Estimates for ideal, clean interfaces

Task: estimate the estimated r²SCAN+rVV10 result for I4/mmm Hf3Te2(001) on R-3m Sb2Te2Se(0001) (remark: this method failed a lab check: work of separation).
Answer: work of separation 0.31 J/m²

Task: estimate the estimated r²SCAN+rVV10 result for P4/mmm TiAl(101) on Pnma TiSi(001).
Answer: work of separation 3.06 J/m²

Q: What does estimated r²SCAN+rVV10 give for the B$_{6}$O(10-11)/TiS$_{2}$(0001) interface?
A: The work of separation is 1.46 J/m².

Task: estimate the estimated r²SCAN+rVV10 result for Pm-3m SrMnO3(110) on Pnma CaTiO3(001).
Answer: work of separation 2.66 J/m²

Q: What does estimated r²SCAN+rVV10 give for P6/mmm LaZn5(0001) on P-31m Ta2N(11-2-1)?
A: The work of separation is 2.95 J/m².

Task: estimate the estimated r²SCAN+rVV10 result for Fm-3m Ni(111) on Fm-3m Cs2TeCl6(111) (remark: this method failed a lab check: work of separation).
Answer: work of separation 0.79 J/m²

Task: estimate the estimated r²SCAN+rVV10 result for the Ir(111)/SrS$_{2}$(100) interface (remark: this method failed a lab check: work of separation).
Answer: work of separation 2.21 J/m²

Q: What does estimated r²SCAN+rVV10 give for the HfSi$_{2}$(010)/cubic ZnS(110) interface (remark: this method failed a lab check: work of separation)?
A: The work of separation is 1.56 J/m².

Q: What does estimated r²SCAN+rVV10 give for the PtCoO$_{2}$(0001)/YGe$_{3}$(001) interface?
A: The work of separation is 4.52 J/m².

Q: What does estimated r²SCAN+rVV10 give for the SrNbO$_{3}$(101)/Ca(110) interface?
A: The work of separation is 1.76 J/m².

Task: estimate the estimated r²SCAN+rVV10 result for P63/mmc CuS(0001) on F-43m GaP(111)A (remark: this method failed a lab check: work of separation).
Answer: work of separation 1.15 J/m²

Task: estimate the estimated r²SCAN+rVV10 result for Pm-3n Nb3Sn(100) on P4/nmm CaHCl(001) (remark: this method failed a lab check: work of separation).
Answer: work of separation 0.47 J/m²